Estimates from a network trained on simulations (not simulated directly):

compound & functional & remark & average coordination number of the cations \\
\hline
amorphous (SiO$_2$)$_{0.953}$(Ta$_2$O$_5$)$_{0.047}$ & ML-r²SCAN+rVV10 & a learned potential made the glass & 4.10 \\